PdSr2Y [Amm2] by ML-r2SCAN -> imaginary dielectric function ε2 (interband only) at 1.25 eV 21.2
Al2Be3Sr [C2/m] by ML-r2SCAN -> imaginary dielectric function ε2 (interband only) at 1.25 eV 24.5